Estimates for ideal, clean interfaces

compound, method, remark, interface separation energy [J m-2]
I4/mmm MoSi2(110) on I4/mmm Bi2O2Se(101), ML-r2SCAN+rVV10, this method failed a lab check: work of separation, 0.9
GdGaO3(110) covered by Ir3Si(101), ML-r2SCAN+rVV10, this method failed a lab check: work of separation, 1.9
P6/mmm TaB2(0001) on Pnma BaH2(001), ML-r2SCAN+rVV10, this method failed a lab check: work of separation, 1.3
P-3m1 Co2AlSi2(0001) on P-6m2 LiPd(0001), ML-r2SCAN+rVV10, -, 3.1
cubic ZnS(110) covered by AgScO2(0001), ML-r2SCAN+rVV10, -, 0.9
DyCl3(001) covered by PdTe(0001), ML-r2SCAN+rVV10, this method failed a lab check: work of separation, 0.4
Pm-3m RbAu(100) on P-4m2 InGaAs2(001) [zincblende (100)], ML-r2SCAN+rVV10, -, 1
LaBr3(10-10) covered by Rh2P(111), ML-r2SCAN+rVV10, this method failed a lab check: work of separation, 0.5